compound	symmetry	case	method	remark	result
I23 Bi12SiO20(100) on Fm-3m SrS(100)	-	-	ML-r2SCAN+rVV10 with HSE06 band edges	-	valence offset (film less substrate) -0.83 eV
In0.375Ga0.625Sb/GaAs0.125Sb0.875 heterostructure, strained to GaSb (001)	-	-	ML-HSE06 with spin–orbit coupling	this method failed a lab check	hole barrier from the first layer into the second 0.15 eV
Li2VTeSe8	P2_1/m	(11-1) face	ML-r2SCAN+D4	-	surface energy 0.23 J/m²
Cs5Na3Sb3Nb5O24	P1	-	ML-DFT-r2SCAN	-	formation energy -2.37 eV per atom
Zn2BeO3	Imm2	substitutional Mn impurity at the Be site (Mn_Be)	ML-DFT-HSE06	further charges may be stable	transition level above valence band (+1/0) 1.48 eV
galenobismutite (PbBi2S4)	-	-	ML-r2SCAN+rVV10	-	mean electron effective mass 0.37 electron masses
β-Al0.25In0.5Ga1.25O3/β-Al0.75In0.5Ga0.75O3 on β-Al0.75In0.5Ga0.75O3(001)	-	-	an ML model of a dielectric-dependent hybrid with spin–orbit coupling	this method failed a lab check	electron barrier from the first layer into the second 0.23 eV
glassy 41CaO–39HfO2–20ZrO2 (mol%)	-	-	ML-r2SCAN+rVV10	a learned potential made the glass	formation energy -3.56 eV/atom
scandium(III) telluride (001)/cadmium germanium arsenide (101) interface, fit 2	-	-	ML-r2SCAN+rVV10 with HSE06 band edges	-	valence offset (film less substrate) 0.23 eV
V2BeSb3	P-4m2	-	ML-DFT-r2SCAN	-	resistivity at 300 K 65 μΩ cm
amorphous B0.9Al0.1O1.29N0.14 on SiGe	-	-	ML-r2SCAN with hybrid band edges	a learned potential made the glass; this method failed a lab check	electron barrier 3.87 eV
Sc9GaAl2	R3m	(10-10) face	ML-DFT-r2SCAN	-	work function 3.36 eV
Ge2BiP	I-42d	(101) face	ML-r2SCAN+rVV10	-	surface energy 0.56 J/m²
AlP0.8125Sb0.1875/In0.5625Ga0.4375P heterostructure, strained to GaAs (001)	-	-	ML-HSE06 with spin–orbit coupling	this method failed a lab check	hole barrier from the first layer into the second 0.04 eV
glassy Sb6Si12Te82	-	-	ML-r2SCAN+D3	a learned potential made the glass	formation energy 0.08 eV/atom
a-SiO2/a-HfO2 (oxide layer: 75% Al + 25% Sn)	-	-	ML-DFT-r2SCAN	a learned potential made the glass; this method failed a lab check; the HfO2 is largely crystalline	threshold shift 0.088 V
PdZn	P2_13	(201) face	ML-DFT-r2SCAN	-	work function 4.55 eV
cobalt aluminide–aluminum antimonide (001) interface	-	-	ML-DFT-r2SCAN	-	interface energy 1.23 J/m²
Ag4Ir6H19	Imm2	neutral H vacancy (V_H), H-rich regime	ML-DFT-r2SCAN	-	formation energy 0.15 eV
Cr2Co4NiPt	Pmma	-	ML-DFT-r2SCAN	-	predicted band gap 0.00 eV
RhPtGa2	P4/mmm	-	ML-DFT-r2SCAN	-	plasma frequency 6.33 eV
RbFeF4	Cmcm	(010) face	ML-RPBE	-	adsorption energy of CO by RPBE -0.06 eV
KAgSe	Pnma	T = 300 K	ML-DFT-r2SCAN	-	isotopically pure lattice thermal conductivity 0.61 W/(m K)
bcc Cr	-	Rh as a dilute alloying solute	ML-DFT-r2SCAN	-	heat of solution from its element 0.19 eV